Every entry in this file is a machine-learned estimate of what the listed functional would return, not a calculated or measured result. Some random noise has been added.

In this work, the best-site segregation energy (interface minus semiconductor interior) for an interstitial Zr atom at the boundary between Si(110) and a film of TaNi2Ga (remark: an idealized interface) at the ML-estimated r2SCAN level is -2.7 eV.
According to ML-estimated HSE06, the complex binding energy (sum of the two neutral formation energies minus that of the neutral pair) for a pair of adjacent defects in SiGe (F-43m) comprising La occupying one Ge site and Ba substituting for Si equals about 2.02 eV.
The defect-pair binding energy that ML-estimated HSE06 assigns to a defect pair in MgO with the O monovacancy next to P occupying one O site (remark: all defects neutral) is 3.2 eV.
We report the ML-estimated HSE06 binding energy (separated minus paired, all defects neutral) for a single Si atom replacing O and Be on the Ti sublattice on neighbouring sites in TiO2 (I41/amd) as 3.4 eV.
According to ML-estimated HSE06, the pair stabilization energy (energy saved by combining two neutral defects into a neutral complex) for the nearest-neighbour configuration of the Cr-on-Cu substitution and interstitial Ag in cuprite Cu2O equals 1.8 eV.
The ML-estimated HSE06 interstitial binding energy (relative to the existing neutral cluster and a distant neutral interstitial, positive if bound) for the defect in germanium made by adding one C atom in an interstitial position to a vacancy with three Bi on neighbouring lattice sites is 1.4 eV.
This section concerns substitutional Se on the Si site at the interface that SiGe(001) forms with ZrGe2 (remark: an idealized interface), whose interfacial segregation energy in ML-estimated r2SCAN is about -1.6 eV.
For Ge occupying one Si site at the interface of Si(001) with an overlayer of amorphous Nb2O5 (remark: an idealized interface; a learned potential made the glass), ML-estimated r2SCAN gives the segregation energy (energy change on moving the dopant from inside the semiconductor to its most stable interface site) as -0.3 eV.
The entry for the Ru2Si/SiGe(110) interface with the O interstitial (remark: an idealized interface) records the ML-estimated r2SCAN bulk-to-interface segregation energy as -0.74 eV.
For Al on the Ge sublattice in the interfacial region of ZrNi2Ga/Ge(110) (remark: an idealized interface), we find the ML-estimated r2SCAN segregation energy (final minus initial energy as the dopant leaves the semiconductor interior for the best interface site) to be -1.4 eV.
With exchange and correlation described by ML-estimated r2SCAN, the segregation energy (negative when the best interface site is more stable than a site inside the semiconductor) for one Cr atom in an interstitial position at the interface of Si(001) with an overlayer of amorphous Ga0.9Al0.1O1.5 (remark: an idealized interface; a learned potential made the glass) is -0.2 eV.
What does ML-estimated r2SCAN+rVV10 give for the work of separation of a film of Sc(0001) on Ta-ended Ta2B(001) (CuAl2 structure) with an amount of B equivalent to 1/4 ML at the interface (remark: this method has passed no lab check, and failed one on pairs that react)? 4.0 J/m².
When one Cr atom in place of a host N atom paired with an interstitial Al atom at nearest-neighbour distance in Si2N2O (remark: all defects neutral) is treated with ML-estimated HSE06, the binding energy is 3.99 eV.
The ML-estimated r2SCAN functional places the dopant segregation energy for a single Be atom replacing Si at the boundary between Si(111) and a film of Yb3Ge5 (remark: an idealized interface) at -1.44 eV.
